{"formula": "I4mm Pb2ZrTiO6(110) [perovskite (100)] with a P6/mmm LaCu2(10-11) overlayer", "xc": "ML-r2SCAN+rVV10 with HSE06 band edges", "remark": "this method failed a lab check", "n-type Schottky barrier height [eV]": 0.28}
{"formula": "I-4 Zr3Te(101) on P21/c HfO2(10-1)", "xc": "ML-r2SCAN+rVV10 with HSE06 band edges", "remark": "this method failed a lab check", "n-type Schottky barrier height [eV]": 1.17}
{"formula": "P63mc InN(10-10) with a Pm-3m YbIn(100) overlayer", "xc": "ML-r2SCAN+rVV10 with HSE06 band edges", "remark": "this method failed a lab check", "n-type Schottky barrier height [eV]": -0.83}
{"formula": "Pna21 ZnSiN2(010) with a P63/mmc Mo2GaC(0001) overlayer", "xc": "ML-r2SCAN+rVV10 with HSE06 band edges", "remark": "this method failed a lab check", "n-type Schottky barrier height [eV]": 2.15}
{"formula": "F-43m BeS(110) with a Pm-3m TbMg(110) overlayer", "xc": "ML-r2SCAN+rVV10 with HSE06 band edges", "remark": "this method failed a lab check; 4f levels left out", "n-type Schottky barrier height [eV]": 1.05}
{"formula": "Ibam SiSe2(100) with a P63/mmc C(0001) overlayer", "xc": "ML-r2SCAN+rVV10 with HSE06 band edges", "remark": "this method failed a lab check", "n-type Schottky barrier height [eV]": 0.78}
{"formula": "P63/mmc Na3As(10-11) with a Fm-3m Ca(100) overlayer", "xc": "ML-r2SCAN+rVV10 with HSE06 band edges", "remark": "this method failed a lab check", "n-type Schottky barrier height [eV]": -0.50}
{"formula": "P-3m1 Ba3MgNb2O9(01-11) with a Fm-3m Ag(100) overlayer", "xc": "ML-r2SCAN+rVV10 with HSE06 band edges", "remark": "this method failed a lab check", "n-type Schottky barrier height [eV]": 0.57}